GaF3 (Cmcm) by ML-r²SCAN, quasi-harmonic to first order → average linear CTE at 300 K (r2SCAN) 16.0 ×10⁻⁶ K⁻¹
Ba4Nb6O19 (I23) by ML-r²SCAN, quasi-harmonic to first order → average linear CTE at 300 K (r2SCAN) 9.2 ×10⁻⁶ K⁻¹
UCa (Pm-3m) by ML-r²SCAN, quasi-harmonic to first order → average linear CTE at 300 K (r2SCAN) 14.9 ×10⁻⁶ K⁻¹
Al5Si3N (P63/mmc) by ML-r²SCAN → α_V/3 at 300 K 11.2 ×10⁻⁶ K⁻¹
TaGaC (P-3m1) by ML-r²SCAN, quasi-harmonic to first order → average linear CTE at 300 K (r2SCAN) 7.7 ×10⁻⁶ K⁻¹
GdVO4 (I41/amd) by ML-r²SCAN, quasi-harmonic to first order → average linear CTE at 300 K (r2SCAN) 3.7 ×10⁻⁶ K⁻¹
MgHfIr4Zn2 (P4/mmm) by ML-r²SCAN, quasi-harmonic to first order → average linear CTE at 300 K (r2SCAN) 8.8 ×10⁻⁶ K⁻¹
ZrPd4Zn3 (P1) by ML-r²SCAN, quasi-harmonic to first order → average linear CTE at 300 K (r2SCAN) 14.2 ×10⁻⁶ K⁻¹
TaRe2C (I4/mmm) by ML-r²SCAN, quasi-harmonic to first order → average linear CTE at 300 K (r2SCAN) 4.9 ×10⁻⁶ K⁻¹
Sc2TiO5 (C2/c) by ML-r²SCAN, quasi-harmonic to first order → average linear CTE at 300 K (r2SCAN) 6.8 ×10⁻⁶ K⁻¹
CaAl2O4 (P21) by ML-r²SCAN → α_V/3 at 300 K 8.2 ×10⁻⁶ K⁻¹
La3GaN (Pm-3m) by ML-r²SCAN, quasi-harmonic to first order → average linear CTE at 300 K (r2SCAN) 8.6 ×10⁻⁶ K⁻¹
MnRu (Pnma) by ML-r²SCAN, quasi-harmonic to first order → average linear CTE at 300 K (r2SCAN) 10.5 ×10⁻⁶ K⁻¹
LaAsO4 (I41/amd) by ML-r²SCAN, quasi-harmonic to first order → average linear CTE at 300 K (r2SCAN) 3.2 ×10⁻⁶ K⁻¹
Ag2AlF5 (Immm) by ML-r²SCAN, quasi-harmonic to first order → average linear CTE at 300 K (r2SCAN) 19.5 ×10⁻⁶ K⁻¹
CeY3ScSe9 (P-1) by ML-r²SCAN, quasi-harmonic to first order → average linear CTE at 300 K (r2SCAN) 12.4 ×10⁻⁶ K⁻¹
Bi4TlTe2 (Cmcm) by ML-r²SCAN, quasi-harmonic to first order → average linear CTE at 300 K (r2SCAN) 19.8 ×10⁻⁶ K⁻¹
Ca2Al13Pd9Pt4 (P4mm) by ML-r²SCAN → α_V/3 at 300 K 11.6 ×10⁻⁶ K⁻¹
Nb10Ga6C (Imma) by ML-r²SCAN, quasi-harmonic to first order → average linear CTE at 300 K (r2SCAN) 7.3 ×10⁻⁶ K⁻¹
NaBa3TaO6 (R-3c) by ML-r²SCAN+rVV10, quasi-harmonic to first order → average linear CTE at 300 K (r2SCAN) 12.9 ×10⁻⁶ K⁻¹
Hf3ZnNi2S2O8 (P21) by ML-r²SCAN, quasi-harmonic to first order → average linear CTE at 300 K (r2SCAN) 6.2 ×10⁻⁶ K⁻¹
ReIrGeSi2 (Pbcn) by ML-r²SCAN, quasi-harmonic to first order → average linear CTE at 300 K (r2SCAN) 6.7 ×10⁻⁶ K⁻¹
Mg4AgIn2 (Cmmm) by ML-r²SCAN, quasi-harmonic to first order → average linear CTE at 300 K (r2SCAN) 21.1 ×10⁻⁶ K⁻¹
Ti4CuAg (I4/mmm) by ML-r²SCAN → α_V/3 at 300 K 9.9 ×10⁻⁶ K⁻¹